# Values estimated by a neural network (not simulated directly)

Compound & Method & Remark & Average coordination number of the cations \\
\hline
a-(Hf0.96Zr0.04)O2 & ML-r²SCAN+rVV10 & a learned potential made the glass & 6.5 \\
amorphous Na43Mg22Al21Cr14 oxide & ML-r²SCAN+rVV10 & a learned potential made the glass & 4.8 \\
amorphous zirconium titanium tantalum oxide (Zr0.87Ti0.08Ta0.05O2.025) & ML-r²SCAN+rVV10 & a learned potential made the glass & 6.5 \\
amorphous hafnium indium silicon zirconium oxide (Hf0.81In0.11Si0.04Zr0.04O1.945) & ML-r²SCAN+rVV10 & a learned potential made the glass & 6.2 \\
amorphous Al60Si22W18 oxide & ML-r²SCAN+rVV10 & a learned potential made the glass & 4.5 \\
amorphous hafnium niobium aluminum oxide (Nb/(Hf+Nb+Al) = 0.41, Al/(Hf+Nb+Al) = 0.06) & ML-r²SCAN+rVV10 & a learned potential made the glass & 6.0 \\
amorphous aluminum boron calcium tin oxide (B/(Al+B+Ca+Sn) = 0.34, Ca/(Al+B+Ca+Sn) = 0.15, Sn/(Al+B+Ca+Sn) = 0.06) & ML-r²SCAN+rVV10 & a learned potential made the glass & 4.4 \\
amorphous tin hafnium silicon indium oxide (Hf/(Sn+Hf+Si+In) = 0.28, Si/(Sn+Hf+Si+In) = 0.14, In/(Sn+Hf+Si+In) = 0.11) & ML-r²SCAN+rVV10 & a learned potential made the glass & 5.7 \\
amorphous La32Hf30Al25Si13 oxide & ML-r²SCAN+rVV10 & a learned potential made the glass & 5.8 \\
amorphous Si81Zr19 oxynitride with 5% N & ML-r²SCAN+rVV10 & a learned potential made the glass & 4.2 \\
amorphous titanium silicon germanium boron oxide (Si/(Ti+Si+Ge+B) = 0.3, Ge/(Ti+Si+Ge+B) = 0.16, B/(Ti+Si+Ge+B) = 0.08) & ML-r²SCAN+rVV10 & a learned potential made the glass & 4.4 \\
amorphous Hf55Sc22Ta17Ti6 oxide & ML-r²SCAN+rVV10 & a learned potential made the glass & 6.2 \\